Estimated by a model fitted to DFT

formula; functional; remark; work of separation [J/m²]
Pm-3m TiRe(100) on Pnma PdGe(101); estimated r2SCAN+rVV10; -; 3.9
TiTc(111) (Pm3̄m) deposited on TeO₂(110) (P4₁2₁2); estimated r2SCAN+rVV10; this method failed a lab check: work of separation; 4.72
ZrNi₃(101̄0) (P6₃/mmc) deposited on LaSeF(101̄0) (P6₃/mmc); estimated r2SCAN+rVV10; this method failed a lab check: work of separation; 0.98
NbAs₂(001) (C2/m) deposited on TaAs₂(201̄) (C2/m); estimated r2SCAN+rVV10; -; 2.42
La₃TaO₇(001) (Cmcm) deposited on ZnGeP₂(110) (I4̄2d); estimated r2SCAN+rVV10; -; 1.34
K(110) (Im3̄m) deposited on Ho(101̄1) (P6₃/mmc); estimated r2SCAN+rVV10; -; 0.69
Ag₂BaGeS₄(001) (I4̄2m) deposited on CoF₂(100) (P4₂/mnm); estimated r2SCAN+rVV10; -; 0.65
I-42d MgSiAs2(100) on Pmc21 InGaN2(100) [wurtzite (11-20)]; estimated r2SCAN+rVV10; -; 1.84
Ti₃O(101̄0) (P3̄1c) deposited on Cd(101̄0) (P6₃/mmc); estimated r2SCAN+rVV10; -; 2.53
P63/mmc V2GaC(10-10) on P6/mmm TaB2(10-11); estimated r2SCAN+rVV10; -; 1.7
Cmc21 Ag2GeS3(010) on I41/amd HfSiO4(100); estimated r2SCAN+rVV10; -; 0.44
Pm-3m TmAu(111) on P63/mmc WSe2(0001); estimated r2SCAN+rVV10; this method failed a lab check: work of separation; 1.1
Mo₅Si₃(110) (I4/mcm) deposited on TiW(100) (Fd3̄m) [bcc (100)]; estimated r2SCAN+rVV10; -; 4.37
SrHg(110) (Pm3̄m) deposited on Be(0001) (P6₃/mmc); estimated r2SCAN+rVV10; -; 1.87
Y(0001) bonded to tetragonal zirconia-type ZrO₂(101); estimated r2SCAN+rVV10; this method failed a lab check: a work of adhesion's change between two substrates; 2.07
KBr(100) (Fm3̄m) deposited on K₃AuO(100) (Pm3̄m); estimated r2SCAN+rVV10; -; 0.21
Fm-3m La(110) on Pnma ZrGe(010); estimated r2SCAN+rVV10; -; 2.45
LaH₂(110) (Fm3̄m) deposited on TiNiSn(110) (F4̄3m); estimated r2SCAN+rVV10; this method failed a lab check: work of separation; 2.43
ScPt₃(111) (Pm3̄m) deposited on Ge(110) (Fd3̄m); estimated r2SCAN+rVV10; this method failed a lab check: work of separation; 2.88
I41md TaAs(103) on Fd-3m LuIr2(110); estimated r2SCAN+rVV10; -; 3.22
ScPd₃(110) (Pm3̄m) deposited on Pt₂Si(112) (I4/mmm); estimated r2SCAN+rVV10; -; 3.75
Fm-3m NdSe(100) on P63/mmc GaS(0001); estimated r2SCAN+rVV10; this method failed a lab check: work of separation; 0.58
LaMg(110) (Pm3̄m) deposited on YB₂(112̄0) (P6/mmm); estimated r2SCAN+rVV10; -; 2.81
Ti₃InN(111) (Pm3̄m) deposited on V₃B₂(110) (P4/mbm); estimated r2SCAN+rVV10; -; 4.88